# Machine-learning estimates for real and hypothetical materials

At the ML-r2SCAN+rVV10 with HSE06 band edges level, a Cl atom occupying a S lattice site (Cl(S)) in AuPS4 in #2 (in the growth limit that most favours this defect) (remark: further charges may be stable) shows a formation energy with Fermi level in mid gap of 1.11 eV. At the ML-r2SCAN+rVV10 with HSE06 band edges level, a Sb atom occupying a Se lattice site (Sb(Se)) in Mg5TeSe3S in #160 (in the growth limit that most favours this defect) (remark: further charges may be stable) shows a formation energy with Fermi level in mid gap of 0.83 eV.